- LiHg2GaSe4 (Pna2_1, orthorhombic), neutral Li vacancy, Li-rich limit: ML-r2SCAN+rVV10 E_f 2.90 eV
- CsScTeSe (P2_1, monoclinic), at 300 kelvin: ML-r2SCAN+rVV10 isotope-pure lattice thermal conductivity (LTC) 0.68 W/(m·K)
- Nb8AlSb5(100) surface (I422, tetragonal): ML-r2SCAN meta-GGA surface energy γ 1.42 J/m²
- LuCoSn4 (Cmmm, orthorhombic): ML-r2SCAN meta-GGA predicted bandgap energy 0.00 eV
- Li2TlPb2Br6Cl3 (P1, triclinic): ML-r2SCAN+rVV10 K0 19.1 GPa
- sodium borofluoride (Cmcm, orthorhombic), at 300 kelvin: ML-r2SCAN meta-GGA isotope-pure lattice thermal conductivity (LTC) 1.69 W/(m·K)
- Ta (110)/TaSi2 (11−21) (C40 type): ML-r2SCAN+rVV10 (remark: this method failed a lab check) work of separation W_sep 4.53 J/m²
- K0.5Ag0.5NbO3/SrGeO3 heterojunction (substrate: LaGaO3(001)): an ML model of a dielectric-dependent hybrid with spin–orbit coupling (remark: this method failed a lab check) ΔEv (K0.5Ag0.5NbO3 relative to SrGeO3) 0.39 eV